Estimated by a model fitted to DFT

At the ML-estimated r2SCAN level, C-site Li with an adjacent C vacancy [+1] in SiC (3C) shows an activation energy for migration of 3.81 eV.
At the ML-estimated r2SCAN level, the Bi interstitial in the +1 charge state in HfZrO4 (Pc) (ordered ferroelectric) shows a rate-limiting migration barrier of 1.32 eV.
According to ML-predicted r2SCAN, Lu hopping via vacancies in La2O3 (P-3m1) (hexagonal, on La's site, paired with a vacancy of La, charge -3) has a long-range migration barrier of 1.9 eV.
According to estimated r2SCAN, interstitial Ca carrying total charge +2 in cubic BN has an energy barrier for diffusion (excluding formation) of 2.01 eV.
According to ML-predicted r2SCAN, Be_int(+2) in rhombohedral LiTaO3 has a migration barrier of 1.1 eV.
At the estimated r2SCAN level, Y migration by the vacancy mechanism in MgO (Fm-3m) (rock-salt, on Mg's site, paired with a vacancy of Mg, charge -1) shows a long-range migration barrier of 2.79 eV.
According to estimated HSE06, vacancy-mediated I diffusion in ZnO (P63mc) (wurtzite, on O's site, paired with a vacancy of O, charge +1) has a kinetic barrier to long-range diffusion of 2.97 eV.
According to ML-estimated r2SCAN, the Ru interstitial in the +2 charge state in HfO2 (monoclinic) has a rate-limiting migration barrier of 3.8 eV.
At the ML-r2SCAN level, interstitially diffusing Ta carrying total charge +4 in GaN (P63mc) (wurtzite) shows a diffusion barrier of 1.6 eV.
At the ML-HSE06 level, Te_O–V_O pair in the 0 charge state in TiO2 (rutile) shows a migration barrier of 2.82 eV.
At the estimated HSE06 level, C_int carrying total charge -2 in GaP (F-43m) (zinc-blende) shows a long-range migration barrier of 1.21 eV.
According to ML-estimated r2SCAN, the +2 state of diffusing Hf interstitials in InGaAs2 (ordered zinc-blende) has a long-range migration barrier of 1.24 eV.
According to ML-predicted r2SCAN, Sb(i) [+1] in Al2O3 (θ-phase) has a migration barrier of 0.46 eV.
According to ML-predicted r2SCAN, interstitial Au in the +1 charge state in zinc-blende GaSb has a rate-limiting migration barrier of 0.37 eV.
According to surrogate r2SCAN, interstitially diffusing Co in the 0 charge state in monoclinic ZrO2 has a migration enthalpy of 2.04 eV.
At the ML-estimated r2SCAN level, interstitial Sb atoms carrying total charge +1 in SiO2 (P3221) (α-quartz) shows an activation energy for migration of 0.58 eV.